{"formula": "monoclinic Mn₂Sn₄Sb₂Te₁₂S₃", "sg": "P2₁", "xc": "ML-r²SCAN+rVV10", "effective hole mass for density of states calculations [m_e]": 1.70}
{"formula": "monoclinic K₄AuSbO₂", "sg": "P2/m", "xc": "ML-r²SCAN+rVV10", "effective hole mass for density of states calculations [m_e]": 2.78}
{"formula": "monoclinic Rb₃NaW₂O₈", "sg": "P2₁/c", "xc": "ML-r2SCAN meta-GGA", "effective hole mass for density of states calculations [m_e]": 17.8}
{"formula": "monoclinic TlGeBr₂F", "sg": "P2₁/m", "xc": "ML-r²SCAN+rVV10", "effective hole mass for density of states calculations [m_e]": 1.99}
{"formula": "cubic GaCr₅S₈", "sg": "F4̄3m", "xc": "ML-r2SCAN meta-GGA", "effective hole mass for density of states calculations [m_e]": 5.5}
{"formula": "monoclinic Sr₂TaWO₆", "sg": "P2₁/m", "xc": "ML-r²SCAN+U", "effective hole mass for density of states calculations [m_e]": 4.6}
{"formula": "In2Al2O7", "sg": "Cm", "xc": "ML-r²SCAN+U", "effective hole mass for density of states calculations [m_e]": 9.1}
{"formula": "monoclinic LiAgV₂O₄F₄", "sg": "P2/c", "xc": "ML-r2SCAN meta-GGA", "effective hole mass for density of states calculations [m_e]": 17.9}
{"formula": "triclinic La₄Cu₆MgS₁₀", "sg": "P1̄", "xc": "ML-r2SCAN meta-GGA", "effective hole mass for density of states calculations [m_e]": 1.80}
{"formula": "trigonal TlMnSbCl₆", "sg": "P312", "xc": "ML-r²SCAN+U+rVV10", "effective hole mass for density of states calculations [m_e]": 2.41}
{"formula": "monoclinic Pd₂HfF₈", "sg": "C2/m", "xc": "ML-r2SCAN meta-GGA", "effective hole mass for density of states calculations [m_e]": 14.7}
{"formula": "orthorhombic thulium orthochromite", "sg": "Pnma", "xc": "ML-r²SCAN+U", "effective hole mass for density of states calculations [m_e]": 6.9}